# Machine-learning estimates for possibly hypothetical materials

At the ML-r2SCAN+rVV10 level, LiGe2P3 (space group Cmc21) shows an effective mass of electrons of 0.4 m₀.
According to ML-r2SCAN+rVV10, As10 Fr3 Rb2 (space group C2/m) has an effective mass of electrons of 1.0 m₀.
According to ML-DFT (r2SCAN), marrite (AgPbAsS3) has an effective mass of electrons of 0.6 m₀.
At the ML-DFT (r2SCAN) level, Be2 H2 P1 Rb1 (space group Cmcm) shows an effective mass of electrons of 0.6 m₀.
According to ML-r2SCAN+rVV10, Fr1 Pu1 S4 Tl2 (space group P2/m) has an effective mass of electrons of 8 m₀.
According to ML-r2SCAN+rVV10, Al3 Ga1 Sb4 (space group Pmn2_1) has an effective mass of electrons of 0.28 m₀.
According to ML-r2SCAN+U, Fe2 O8 Sr3 Zr1 (space group P-3m1) has an effective mass of electrons of 6 m₀.
At the ML-r2SCAN+rVV10 level, C12H10N2O3 (space group P-1) shows an effective mass of electrons of 7 m₀.
At the ML-DFT (r2SCAN) level, Ni4Ge3PdO12 (space group Cmcm) shows an effective mass of electrons of 3 m₀.
According to ML-r2SCAN+rVV10, LaIn3S6 (space group Fdd2) has an effective mass of electrons of 0.3 m₀.
At the ML-DFT (r2SCAN) level, NbGeTe2P2O6 (space group P-1) shows an effective mass of electrons of 1.8 m₀.
At the ML-r2SCAN+rVV10 level, Cs1 I1 O6 Sn1 (space group P312) shows an effective mass of electrons of 0.6 m₀.
According to ML-r2SCAN+rVV10, Ca1 F6 Zn2 (space group P-31m) has an effective mass of electrons of 0.5 m₀.
At the ML-r2SCAN+rVV10 level, S7 Sb2 Sr3 (space group C2/c) shows an effective mass of electrons of 1.5 m₀.
At the ML-r2SCAN+rVV10 level, C16H12Cl4N2O2 (space group Pmma) shows an effective mass of electrons of 4 m₀.
At the ML-r2SCAN+rVV10 level, S3 Se1 Sn2 (space group C2/m) shows an effective mass of electrons of 0.5 m₀.
According to ML-r2SCAN+U, MgFe2NiBiBO8 (space group Imma) has an effective mass of electrons of 9 m₀.
At the ML-DFT (r2SCAN) level, Ba1 Cd1 O7 P2 (space group P2_1/c) shows an effective mass of electrons of 0.5 m₀.
At the ML-DFT (r2SCAN) level, Na3 O4 P1 (space group Im-3) shows an effective mass of electrons of 0.5 m₀.
According to ML-r2SCAN+U, LiZnCrF6 (space group P-31c) has an effective mass of electrons of 11 m₀.
According to ML-DFT (r2SCAN), Ag2 Li2 Se1 Te4 Y2 (space group P2_12_12_1) has an effective mass of electrons of 0.9 m₀.
According to ML-r2SCAN+rVV10, Cl6 O1 Sr4 (space group P6_3mc) has an effective mass of electrons of 0.4 m₀.
At the ML-DFT (r2SCAN) level, Ni1 O3 Pb2 (space group Immm) shows an effective mass of electrons of 0.5 m₀.
At the ML-DFT (r2SCAN) level, F10 Pd1 Pt2 Sc1 (space group C2/c) shows an effective mass of electrons of 6 m₀.